Machine-learning estimates, not calculations

Formula, Theory, Remark, Result
P21/m TaSe3(001) on Pm-3m TbZn(110), ML-predicted r²SCAN+rVV10, -, separation work 2.09 J/m²
I4/mmm Y2BiO2(103) on P63/mcm Hf5Al3N(10-10), ML-predicted r²SCAN+rVV10, -, separation work 1.81 J/m²
Fm-3m TbTe(100) on Fm-3m VN(100), ML-predicted r²SCAN+rVV10, -, separation work 1.07 J/m²
δ-NbN (100)/CsPbF3 (110) interface, ML-predicted r²SCAN+rVV10, this method failed a lab check: work of separation, separation work 0.86 J/m²
PtF4 (010)/BaI2 (001) interface, ML-predicted r²SCAN+rVV10, -, separation work 1.27 J/m²
In (101)/Y2Si2O7 (111), ML-predicted r²SCAN+rVV10, this method failed a lab check: a work of adhesion's change between two substrates, ideal work of separation (W_sep) 0.51 J/m²
RuAl (100)/ZrRh3 (111) interface, ML-predicted r²SCAN+rVV10, -, separation work 4.7 J/m²
P6222 TaGe2(10-10) on F-43m AlAs(110), ML-predicted r²SCAN+rVV10, this method failed a lab check: work of separation, separation work 1.48 J/m²
Pm-3m SrHg(100) on P6/mmm TaB2(10-11), ML-predicted r²SCAN+rVV10, -, separation work 1.87 J/m²
Nb2B3 (010)/CdTe (100) interface, ML-predicted r²SCAN+rVV10, this method failed a lab check: work of separation, separation work 2.07 J/m²
PaAs2 (001)/Ni3P (100) interface, ML-predicted r²SCAN+rVV10, -, separation work 2.21 J/m²
PbTe (100)/Bi12GeO20 (100) interface, ML-predicted r²SCAN+rVV10, -, separation work 0.53 J/m²
ScAs (100)/Ni2Si (001) interface, ML-predicted r²SCAN+rVV10, -, separation work 2.05 J/m²
Nb5Ge3 (110)/Nb (110) interface, ML-predicted r²SCAN+rVV10, -, separation work 4.04 J/m²
K (111)/Ti (0001) interface, ML-predicted r²SCAN+rVV10, -, separation work 0.91 J/m²
WB2 (0001)/GaSb (111)A interface, ML-predicted r²SCAN+rVV10, this method failed a lab check: work of separation, separation work 2.79 J/m²
MnIr (110)/c-BN (110) interface, ML-predicted r²SCAN+rVV10, this method failed a lab check: work of separation, separation work 2.55 J/m²
CeO2 (110)/CaTiO3 (100) interface, ML-predicted r²SCAN+rVV10, -, separation work 1.21 J/m²
Mo5Si3 (110)/LaPt2 (110) interface, ML-predicted r²SCAN+rVV10, -, separation work 3.38 J/m²
WTe2 (001)/As2Te3 (001) interface, ML-predicted r²SCAN+rVV10, this method failed a lab check: work of separation, separation work 0.27 J/m²
TiRe (100)/ThOTe (001) interface, ML-predicted r²SCAN+rVV10, this method failed a lab check: work of separation, separation work 1.56 J/m²
R-3m Bi(0001) on I4/mmm CaO2(001), ML-predicted r²SCAN+rVV10, this method failed a lab check: work of separation, separation work 0.38 J/m²
LaInO3 (100)/GaAs (110) interface, ML-predicted r²SCAN+rVV10, -, separation work 1.31 J/m²
Tl (0001)/Ti2N (101), ML-predicted r²SCAN+rVV10, "this method has passed no lab check, and failed one on pairs that react", ideal work of separation (W_sep) 1.82 J/m²
Ti2AlN (10-10)/TiH2 (112) interface, ML-predicted r²SCAN+rVV10, -, separation work 2.66 J/m²
Pm-3m SrTl(110) on I41/amd Sn(101), ML-predicted r²SCAN+rVV10, -, separation work 1.33 J/m²
Ti (0001)/Mo5Si3 (101), ML-predicted r²SCAN+rVV10, "this method has passed no lab check, and failed one on pairs that react", ideal work of separation (W_sep) 4.87 J/m²
Im-3m W(110) on Pm-3m NdHg(111), ML-predicted r²SCAN+rVV10, -, separation work 3.08 J/m²
AlGaAs2 (001) [zincblende (100)]/NiO (100) interface, ML-predicted r²SCAN+rVV10, -, separation work 1.02 J/m²
AlB2-type YSi2 (10-10)/RbLaS2 (10-14) interface, ML-predicted r²SCAN+rVV10, this method failed a lab check: work of separation, separation work 0.65 J/m²
Cs2PbCl6 (110)/Cu2GeS3 (010) interface, ML-predicted r²SCAN+rVV10, -, separation work 0.41 J/m²
Nb2GaC (10-10)/Ta3S2 (010) interface, ML-predicted r²SCAN+rVV10, -, separation work 1.2 J/m²